Properties predicted by machine learning (not calculations).

With ML-HSE06 hybrid DFT, we obtain for a (111)-oriented CaSn(AsO4)2 surface in C2/c (from the bulk band edges) an ionisation energy of 8.96 eV.
Calculations on Y5Te4Se in I4/m with ML-r2SCAN+rVV10 yield a K0 of 69 GPa.
With ML-HSE06+SOC, we obtain for In0.625Ga0.375As0.9375P0.0625/In0.6875Al0.3125P on InAs(001) (remark: this method failed a lab check) a conduction band offset (In0.6875Al0.3125P relative to In0.625Ga0.375As0.9375P0.0625) of 0.77 eV.
With ML-HSE06+SOC, we obtain for a GaAs1−xPx (x = 0.625)/Si1−xSnx (x = 0.125) heterostructure, (110) orientation, at the in-plane lattice constant of Zn0.875Mg0.125S (remark: this method failed a lab check) a conduction band offset (Si0.875Sn0.125 relative to GaAs0.375P0.625) of -0.76 eV.
Calculations on the VFeSb(110) [F-43m]/ZnO(10-10) [P63mc] interface with ML-r2SCAN+rVV10 with HSE06 band edges yield a valence band offset (VFeSb relative to ZnO) of 2.07 eV.
With ML-r2SCAN meta-GGA, we obtain for Tb3Ni2Sb6Pd in P-1 a room-temperature resistivity of 43.1 uOhm cm.
With ML-r2SCAN+rVV10, we obtain for a-Zn0.41Ge0.33W0.18Si0.08O1.77 (remark: a learned potential made the glass) a mass density (ρ) of 5.06 g/cm3.
Calculations on an O vacancy (VO) in GeSi6ON8 in Imm2 with ML-HSE06 hybrid DFT (remark: further charges may be stable) yield a (0/-) charge transition level above the VBM of 3.89 eV.
Calculations on amorphous Sc0.6Nd0.4O1.5 on GaN with ML-r2SCAN with hybrid band edges (remark: a learned potential made the glass; this method failed a lab check; 4f levels left out) yield an electron injection barrier of 1.61 eV.
With ML-r2SCAN+U, we obtain for a neutral Fe vacancy (VFe) in FeZr2(PO4)3 in P-3m1 (Fe-rich limit) a formation enthalpy of 0.33 eV.
With ML-HSE06 hybrid DFT, we obtain for Cs24P7O25(TeO3) in P1 an estimated E_gap of 1.56 eV.
With ML-r2SCAN meta-GGA, we obtain for HfBe7Ga14Si8Ge7N40 in P-1 a conduction-band effective mass of 0.36 m0.
Calculations on Sc4GaGeN2 in P-6m2 with ML-r2SCAN meta-GGA yield a shear modulus G of 88 GPa.
Calculations on CdAl4Sb4Se in R3m with ML-r2SCAN+rVV10 (remark: without LO-TO splitting) yield a highest-frequency Γ mode without LO–TO splitting of 358 1/cm.
With ML-r2SCAN+rVV10, we obtain for Al8In3GaSb12 in C2 (temperature: 300) an average LTC at 300 K excluding isotope scattering, from r2SCAN Boltzmann transport calculations of 17.1 W/m-K.
With ML-r2SCAN meta-GGA, we obtain for Ba2Au3Zn5 in Pmm2 a shear modulus G of 14.5 GPa.
Calculations on the BiSe2(100) [C2/m]/Si(111) [Fd-3m] interface, fit 3 with ML-r2SCAN+rVV10 with HSE06 band edges yield a valence band offset (BiSe2 relative to Si) of -0.04 eV.
Calculations on CuMgIn2Te4 in I-42m with ML-r2SCAN+rVV10 yield an estimated E_gap of 0.00 eV.
With ML-HSE06+SOC, we obtain for a GaAs/GaAs1−xSbx (x = 0.0625) heterostructure, (001) orientation, at the in-plane lattice constant of Al0.4375Ga0.5625P (remark: this method failed a lab check) a valence band offset (GaAs relative to GaAs0.9375Sb0.0625) of -0.14 eV.
With ML-r2SCAN meta-GGA, we obtain for Pt as a dilute alloying solute in A15 W a heat of solution with respect to the pure elemental solute of -0.06 eV.
With ML-r2SCAN meta-GGA, we obtain for InTa5N6 in C2/m a room-temperature resistivity of 73 uOhm cm.
Calculations on a-Ge16Sb18Se66 with ML-r2SCAN+rVV10 (remark: a learned potential made the glass) yield a ΔE_form of -0.18 eV/atom.
Calculations on La8Sc3Ru4Pt in Fddd with ML-r2SCAN meta-GGA yield a shear modulus G of 16.4 GPa.
With ML-r2SCAN with HSE06 band edges, we obtain for CuS2/GaN(10-10) (remark: this method failed a lab check) a Schottky barrier Φn of 1.12 eV.